Estimates for ideal, clean interfaces

crystal  method  remark  work of separation per unit area [J m-2]
BN (110) (F-43m)/Cu2ZnGeS4 (110) (I-42m) interface  surrogate r2SCAN+rVV10  -  0.68
ZnRh2O4 (100) (Fd-3m)/ZnTe (100) (F-43m) interface  surrogate r2SCAN+rVV10  -  1.66
Pd2Si (0001) (P-62m)/Ti2AlC (0001) (P63/mmc) interface  surrogate r2SCAN+rVV10  -  4.24
RuO2 (100) (P42/mnm)/KMgH3 (110) (Pm-3m) interface  surrogate r2SCAN+rVV10  this method failed a lab check: work of separation  2.22